Estimated by a model fitted to DFT

When rock-salt PaAs (100) on top of monoclinic neodymium diselenide (100) is calculated with ML-predicted r2SCAN+rVV10 (remark: this method failed a lab check: work of separation), the interfacial work of separation is 1.79 J/m^2.
We ran ML-predicted r2SCAN+rVV10 on tetragonal copper cadmium tin sulfide (103) on top of stannite silver zinc tin sulfide (103) and found that its interfacial work of separation is 1.02 J/m^2.